{"compound": "monoclinic CaMg2Zr3CoNi2O12", "space_group": "Cm", "method": "ML-r2SCAN+U", "effective mass of holes [mₑ]": 10.7}
{"compound": "triclinic Bi2MnF12", "space_group": "P1", "method": "ML-r2SCAN+U", "effective mass of holes [mₑ]": 14.0}
{"compound": "monoclinic C10H10B2N4", "space_group": "P21/m", "method": "ML-r2SCAN+rVV10", "effective mass of holes [mₑ]": 4.1}
{"compound": "monoclinic C4H4Mg4O", "space_group": "P21/c", "method": "ML-r2SCAN+rVV10", "effective mass of holes [mₑ]": 2.17}